A fitted model's guesses:

With ML-HSE06, we obtain for Ta₀.₈₁La₀.₁₄Ga₀.₀₅O₂.₃₁ glass (remark: a learned potential made the glass) a predicted electronic gap counting tail states of 4.68 eV.

With ML-r²SCAN+rVV10, we obtain for a Cu(001)/NiSi(111) stack (remark: this method failed a lab check) a W_sep of 3.15 J/m2.

With ML-r²SCAN with HSE06 band edges, we obtain for Ti on Ta's site in Ho3ErTa4S16 (C2/c) (remark: further charges may be stable; 4f levels left out) a (−/0) CTL above the VBM of 0.26 eV.

With ML-r²SCAN+rVV10, we obtain for P-3m1 CaMg2N2(10-11) on I4/mmm Ba2PbO4(001) (remark: this method failed a lab check) a W_sep of 1.17 J/m2.

Calculations on In3Ga4BiO12 (P42/mnm) (at 300 K) with ML-r2SCAN yield an isotopically pure lattice thermal conductivity of 4.4 W/mK.

Calculations on YbCO₃ (Pmmn, no. 59) with ML-r2SCAN yield an average LTC at 300 K excluding isotope scattering, from r2SCAN Boltzmann transport calculations of 2.49 W/mK.

With ML-PBEsol, we obtain for Ta4Nb3Co6 (R-3m) a predicted E_g of 0.00 eV.

With ML-r2SCAN, we obtain for AgHgPS3 (Cc) a hole effective mass m_h* of 1.23 m_0.